# Learned estimates of DFT results

Formula  Symmetry  Functional  Remark  Estimated band gap Eg [eV]
MgMnF5  P-1  ML-HSE06  -  3.94
Mg2CdSe3  Cmc21  an ML model of an optimally tuned hybrid with spin-orbit coupling  -  3.69
CaCu2ZrO4  P2/c  ML-HSE06  -  3.64
HfGe7Si16S48  C2  ML-HSE06  -  2.93
LiSrYBr6  R3m  ML-HSE06  -  5.32
AlVZn2Te3Se3  P-1  ML-HSE06  -  0.89
Zn4Se3Br2  I-4m2  ML-HSE06  -  2.86
HgIn2Te3Se  P1  ML-HSE06  -  1.26
BaCaHfSnO6  F-43m  ML-HSE06  -  5.75
Rb5Co6Pb2Cl24  Pmn21  ML-HSE06  -  1.29
AuInS2  P4/m  ML-HSE06  -  3.04
MnSbAsS  R3m  ML-HSE06  -  0.00
La2O3  P63mc  ML-HSE06  -  4.96
NdMg3As3  P63/mmc  ML-HSE06  4f levels left out  1.14
NiCu3Ti4O12  P-6m2  ML-HSE06  -  1.87
NiTa2S6  C2/m  ML-HSE06  -  0.00
NpFe2AlTe4  I-42m  ML-HSE06+D3  -  1.26
(SiH3F)2(W2)  Cm  ML-HSE06  -  2.13
Ag24Ti3BiNb4Se32  Cm  ML-HSE06  -  0.00
VLa2O6  Pnma  ML-HSE06  -  1.61
BiCuRuO6  P312  ML-HSE06  -  0.13
CaThBr6  C2  ML-HSE06  -  5.08
Cs2AgNbS4  Fddd  ML-HSE06  -  3.23
Rh2(MoO3)3  P63/m  ML-HSE06  -  1.88